Estimates for ideal, clean interfaces

Task: estimate the ML-estimated r2SCAN+rVV10 result for the Pa-3 PdAs2(100)/R-3m NiCl2(0001) interface (remark: this method failed a lab check: work of separation).
Answer: work of separation 0.25 J/m²

Task: estimate the ML-estimated r2SCAN+rVV10 result for the P6/mmm TiB2(0001)/P-31m Ta2N(0001) interface.
Answer: work of separation 8.86 J/m²

Task: estimate the ML-estimated r2SCAN+rVV10 result for the I4_1/amd Mo2N(100)/Fm-3m ThP(100) interface.
Answer: work of separation 2.42 J/m²

Task: estimate the ML-estimated r2SCAN+rVV10 result for the P4_2/n Zr3Si(100)/Fd-3m Ge(100) interface (remark: this method failed a lab check: work of separation).
Answer: work of separation 3.15 J/m²